Calculated results with some random noise added

Q: What does approximate HSE06 give for an O vacancy beside Mg substituting for Hf in monoclinic HfO2?
A: The binding energy associated with Mg_Hf(-2) + v_O(+1) → Mg_Hf–v_O(-1) is 0.98 eV.